Machine-learning estimates for known or invented materials (not calculations).

1. non-crystalline 89SiO$_{2}$·11TiO$_{2}$: ML-r2SCAN+rVV10 (remark: a learned potential made the glass) Young modulus 64 GPa
2. non-crystalline 48.2SiO$_{2}$·20.5B$_{2}$O$_{3}$·31.3TiO$_{2}$: ML-r2SCAN+rVV10 (remark: a learned potential made the glass) Young modulus 51.4 GPa
3. non-crystalline Y$_{25}$Si$_{6}$H$_{69}$: ML-r2SCAN (remark: a learned potential made the glass; the modulus is about 15% above a fully relaxed glass's) Young modulus 80 GPa
4. amorphous Si59Ca36Zn5 oxide: ML-r2SCAN+rVV10 (remark: a learned potential made the glass) Young modulus 69 GPa
5. amorphous Ge38S12Te34Se16: ML-r2SCAN+rVV10 (remark: a learned potential made the glass) Young modulus 22.7 GPa
6. non-crystalline 80.6ZrO$_{2}$·14.7CaO·4.7Y$_{2}$O$_{3}$: ML-r2SCAN+rVV10 (remark: a learned potential made the glass) Young modulus 127 GPa
7. non-crystalline Ga$_{10}$Sb$_{26}$Te$_{64}$: ML-r2SCAN+rVV10 (remark: a learned potential made the glass) Young modulus 21.6 GPa
8. a-Mo$_{72}$Sc$_{28}$: ML-r2SCAN (remark: a learned potential made the glass; the modulus is about 15% above a fully relaxed glass's) Young modulus 107 GPa
9. non-crystalline 40.4B$_{2}$O$_{3}$·35.1Al$_{2}$O$_{3}$·24.6MgO: ML-r2SCAN+rVV10 (remark: a learned potential made the glass) Young modulus 87 GPa
10. amorphous Al91Hf7Fe2 oxide: ML-r2SCAN+rVV10 (remark: a learned potential made the glass) Young modulus 162 GPa
11. a-Mo$_{69}$Ni$_{17}$B$_{14}$: ML-r2SCAN (remark: a learned potential made the glass; the modulus is about 15% above a fully relaxed glass's) Young modulus 192 GPa
12. non-crystalline 54SiO$_{2}$·30SnO$_{2}$·16HfO$_{2}$: ML-r2SCAN+rVV10 (remark: a learned potential made the glass) Young modulus 81 GPa